Properties predicted by machine learning for materials that may not exist (not first-principles results).

* amorphous hafnium titanium strontium oxide (Ti/(Hf+Ti+Sr) = 0.26, Sr/(Hf+Ti+Sr) = 0.13): ML-r2SCAN with HSE06's shift (remark: a learned potential made the glass; this method failed a lab check) estimated optical band gap (Tauc) 4.43 eV
* Na5Pr4Si4O16F (No. 82), Zr incorporated on the Pr sublattice, growth conditions most conducive to defect formation: ML-r2SCAN with HSE06 band edges (remark: further charges may be stable) energy of defect formation with the Fermi level at the gap centre -0.31 eV
* I4/mmm TiAl3(112) on Fd-3m ZnGa2O4(110): ML-r2SCAN+rVV10 with HSE06 band edges (remark: this method failed a lab check) n-type barrier height 0.61 eV
* C9H7AgN2 (No. 4), O incorporated on the N sublattice: ML-r2SCAN+rVV10 with HSE06 band edges (remark: further charges may be stable) transition level ε(0/1+) measured from the VBM 2.00 eV